# Values estimated by a neural network for real and hypothetical materials (not simulated directly)

GdYMnSe2S2 (space group P-1)
functional: ML-r²SCAN+rVV10
heat of formation: -1.9 eV/atom

AlMo4N5 (space group Cmcm)
functional: ML-DFT-PBEsol
heat of formation: -0.7 eV/atom

In2BS2 (space group P63/mmc)
functional: ML-r²SCAN+rVV10
heat of formation: -0.4 eV/atom

Cd4BeO5 (space group P21)
functional: ML-r²SCAN+U
heat of formation: -1.6 eV/atom